Predictions of a model fitted to DFT for possibly hypothetical materials (not calculations).

[ML-r²SCAN] yttrium dihydride in Fm-3m: reflectance trough wavelength = 685 nm
[ML-r²SCAN] CaRhBi in Pnma: reflectance trough wavelength = 539 nm
[ML-r²SCAN] BaMgZrAu2 in P-6: reflectance trough wavelength = 541 nm
[ML-r²SCAN] Pd2Cu3Ag2 in C2/m: reflectance trough wavelength = 485 nm
[ML-r²SCAN] Dy4TaCdSiMo6 in F-43m: reflectance trough wavelength = 529 nm
[ML-r²SCAN] Ba2SrAg2 in P4/mbm: reflectance trough wavelength = 446 nm
[ML-r²SCAN] Ir2ZnB2 in I4/mmm: reflectance trough wavelength = 586 nm
[ML-r²SCAN] Y2MgPd4Sn3 in P-4m2: reflectance trough wavelength = 448 nm
[ML-r²SCAN] Sc3Cu2Zn3 in P-62m: reflectance trough wavelength = 509 nm
[ML-r²SCAN] Ba3Mn2Al8NiGe in I-4m2: reflectance trough wavelength = 528 nm
[ML-r²SCAN] Ce5Cu19P12 in P31m: reflectance trough wavelength = 539 nm
[ML-r²SCAN] BaAuSb3 in P21/m: reflectance trough wavelength = 509 nm
[ML-r²SCAN] Ca2NiIr in R3m: reflectance trough wavelength = 575 nm
[ML-r²SCAN] In8Ir4Ag in R-3m: reflectance trough wavelength = 465 nm
[ML-r²SCAN] LaScCu12Si12 in P6/mmm: reflectance trough wavelength = 500 nm
[ML-r²SCAN] Zr4PbInC2 in P-6m2: reflectance trough wavelength = 477 nm
[ML-r²SCAN] Ta2Ti20Nb3Al5 in P2/m: reflectance trough wavelength = 464 nm
[ML-r²SCAN] Mg2Al8Zn3Ir in Fmmm: reflectance trough wavelength = 590 nm
[ML-r²SCAN] RhAu2Ag8 in C2/m: reflectance trough wavelength = 490 nm
[ML-r²SCAN] BaSrAu2Ga2 in P-3m1: reflectance trough wavelength = 547 nm
[ML-r²SCAN] Y8Mg5Sc4Si9Ni12 in P-4m2: reflectance trough wavelength = 489 nm
[ML-r²SCAN] FeIrPtAl in I-4m2: reflectance trough wavelength = 594 nm
[ML-r²SCAN] SrMg3Au4 in Pbcn: reflectance trough wavelength = 611 nm
[ML-r²SCAN] Ti4Pt5Sc in P4/mmm: reflectance trough wavelength = 416 nm
[ML-r²SCAN] Y2MgIr4Ga3 in P-4m2: reflectance trough wavelength = 563 nm
[ML-r²SCAN] LaCa4Al5 in P4/mmm: reflectance trough wavelength = 534 nm
[ML-r²SCAN] Sr2AgPt3As4 in C2/m: reflectance trough wavelength = 446 nm
[ML-r²SCAN] La4Ge3 in I-43d: reflectance trough wavelength = 544 nm
[ML-r²SCAN] LaFeCuSn in F-43m: reflectance trough wavelength = 483 nm
[ML-r²SCAN] MoP2Se4 in C2/m: reflectance trough wavelength = 565 nm
[ML-r²SCAN] Ca3Mn3ZnGe18Pt3 in R-3m: reflectance trough wavelength = 562 nm
[ML-r2SCAN+rVV10] Si5Pd2Te2 in Amm2: reflectance trough wavelength = 544 nm